ML estimates for possibly hypothetical materials (not first-principles results):

| Formula | Symmetry | Case | Theory | Remark | Result |
|---|---|---|---|---|---|
| non-crystalline In₀.₅₉Hf₀.₂₈W₀.₁₃Ox | - | - | ML-r²SCAN+rVV10 | a learned potential made the glass | mass density (ρ) 7.61 g/cm3 |
| NiDySi₂ | #63 | - | ML-r²SCAN | - | plasma frequency 4.82 eV |
| ML GaTe/Pb (100) | - | - | ML-r²SCAN+rVV10 with HSE06 band edges | this method failed a lab check | n-type Schottky barrier 0.49 eV |
| Cd₂YNaTe₂Se₂ | #164 | - | ML-r²SCAN+rVV10 | - | formation energy per atom -1.17 eV per atom |
| K₃SbO | #8 | hydrogen at an interstitial site (Hᵢ) | an ML model of the study of a defect (r²SCAN+rVV10, against HSE06's band edges) | further charges may be stable | mid-gap defect formation energy in the most favourable chemical-potential limit 0.99 eV |
| WScBaRbO₆ | #216 | - | ML-GGA-PBEsol | - | elastic shear modulus 95 GPa |
| Al2ZnSnH8C14O9 | P-1 | - | ML-r²SCAN | - | electron band mass 6.2 m0 |
| ZrRh2 | Fd-3m | - | ML-r²SCAN | - | bulk modulus B0 212 GPa |
| amorphous Ni79Sr21 oxide | - | - | ML-r²SCAN with HSE06's shift | a learned potential made the glass; this method failed a lab check | estimated optical band gap Eg from the Tauc plot 3.72 eV |
| LaTl₂CsSeS₂ | #11 | - | ML-r²SCAN+rVV10 | - | formation energy per atom -1.39 eV per atom |
| Ir₃Co₃V₉Ti | #5 | - | ML-r²SCAN | - | formation energy per atom -0.36 eV per atom |
| half-Heusler IrTaGe (110) surface | - | - | ML-r²SCAN | - | ionization energy 4.37 eV |
| monolayer PtS2 on NbSe2 | - | - | ML-r²SCAN+rVV10 | - | rigid work of separation 0.31 J/m2 |
| film of TiSi on HfSiO₄ | - | - | ML-r²SCAN | a learned potential made the glass | unrelaxed work of adhesion 1.49 J/m2 |
| V₃MgO₈ | #11 | - | ML-r²SCAN+U+rVV10 | - | bulk modulus B0 91 GPa |
| Be₂Ti₃Si₃ | #63 | - | ML-r²SCAN | - | elastic shear modulus 113 GPa |
| ML WSe₂/VN (100) | - | - | ML-r²SCAN+rVV10 with HSE06 band edges | this method failed a lab check | n-type Schottky barrier 0.43 eV |
| wolframite-type gallium orthoniobate | - | oxygen vacancy diffusion, ion charge: -2, path: the easiest | ML-HSE06 on a learned potential's paths | - | Em 1.17 eV |
| Ge (001) with a TaPt₃ overlayer | - | - | ML-r²SCAN | - | interfacial energy γ 0.76 J/m2 |
| wurtz-stannite Cu₂HgSiSe₄ (010) contacted by cubic ZrN (100) | - | - | ML-r²SCAN+rVV10 with HSE06 band edges | this method failed a lab check | n-type Schottky barrier 0.26 eV |
| LaYSc3 | C2/m | - | ML-r²SCAN | - | formation energy per atom 0.09 eV per atom |
| ZnO (0001) with an AuSn overlayer | - | - | ML-r²SCAN with HSE06 band edges | this method failed a lab check | n-type Schottky barrier -0.15 eV |
| amorphous Au85B8P7 | - | - | ML-r²SCAN | a learned potential made the glass | formation energy E_f 0.00 eV per atom |
| Cr3Ni3Pd | I4/mmm | - | ML-r²SCAN | - | elastic shear modulus 85 GPa |
| W₂₁Ni₆Cu₁₀Sc₃ | #229 | - | ML-PBEsol+SOC | - | intrinsic resistivity at 300 K 66 μΩ cm |
| GaSb/In₀.₈₇₅Al₀.₁₂₅As₀.₈₁₂₅P₀.₁₈₇₅ (substrate: GaSb(001)) | - | - | ML-HSE06+SOC | this method failed a lab check | electron barrier from GaSb into In₀.₈₇₅Al₀.₁₂₅As₀.₈₁₂₅P₀.₁₈₇₅ -0.65 eV |
| LiCuAsMgS₄ | #17 | - | ML-r²SCAN+rVV10 | - | bulk modulus B0 46.3 GPa |
| Ti2TaW2C5 | P63/mmc | (20-21) surface | ML-r²SCAN | - | E_vac − EF 4.23 eV |
| bilayer AcTe2Se | - | - | ML-r²SCAN+rVV10 | this method failed a lab check | W_sep 0.361 J/m2 |
| Ru₂MgO₅ | #31 | - | ML-r²SCAN | - | formation energy per atom -1.56 eV per atom |
| MoTa₂ZrC₃ | #5 | C_Mo + Mo_C antisite pair, charge: 0 | ML-r²SCAN | - | E_f (close antisite pair) 9.64 eV |
| GaAs/In₀.₄₃₇₅Al₀.₃₇₅Ga₀.₁₈₇₅As (substrate: InP(001)) | - | - | ML-HSE06+SOC | this method failed a lab check | hole barrier from GaAs into In₀.₄₃₇₅Al₀.₃₇₅Ga₀.₁₈₇₅As 0.36 eV |